Estimates, from a fitted model

Ta5P1.02B1.98 is characterized by a room-temperature ML-estimated Debye temperature of 450 K.